Approximate values: calculated results with some random noise added.

For Cu (111) in contact with SrSnO$_{3}$ (001) (remark: this method failed a lab check: a work of adhesion's change between two substrates), approximate r2SCAN+rVV10 gives the separation work as 1.80 J m⁻².
For the ideal work of separation (W$_{sep}$) of hexagonal AuSn (10$\bar{1}$1) grown on cubic HfN (100), approximate r2SCAN+rVV10 yields 1.47 J m⁻².
Our approximate r2SCAN+rVV10 estimate of the separation work for Au(001) on LiTaO3(11−20) (lithium niobate structure) (remark: this method failed a lab check: a work of adhesion's change between two substrates) is 0.5 J m⁻².
This section concerns TiAl (101) in contact with MgF$_{2}$ (100) (remark: this method failed a lab check: a work of adhesion's change between two substrates), whose separation work in approximate r2SCAN+rVV10 is about 1.0 J m⁻².
Within the approximate r2SCAN+rVV10 approximation, the ideal work of separation (W$_{sep}$) for cubic C (100) grown on SiO$_{2}$ (001) [P4$_{1}$2$_{1}$2] takes the value about 3.54 J m⁻².
Estimated ideal work of separation (W$_{sep}$) for R-3c AlF3(11-20) on P21/c HfO2(10-1) (approximate r2SCAN+rVV10): 1.60 J m⁻².
Checked the approximate r2SCAN+rVV10 separation work for CuAu (101) in contact with MoSi$_{2}$ (101) and got about 3.03 J m⁻².
Property: separation work; system: Os (0001) in contact with MgF$_{2}$ (110) (remark: this method failed a lab check: a work of adhesion's change between two substrates); approximate r2SCAN+rVV10 value: about 0.5 J m⁻².
When rhombohedral PdCoO$_{2}$ (01$\bar{1}$2) grown on hexagonal TaB$_{2}$ (10$\bar{1}$1) is treated with approximate r2SCAN+rVV10, the ideal work of separation (W$_{sep}$) is about 2.07 J m⁻².
For reference, the approximate r2SCAN+rVV10 separation work for Fe(110) on ZrO2(001) (baddeleyite structure) (remark: this method failed a lab check: a work of adhesion's change between two substrates) is about 1.73 J m⁻².
Within the approximate r2SCAN+rVV10 approximation, the separation work for Ag (111) in contact with PbF$_{2}$ (110) (remark: this method failed a lab check: a work of adhesion's change between two substrates) takes the value about 0.9 J m⁻².
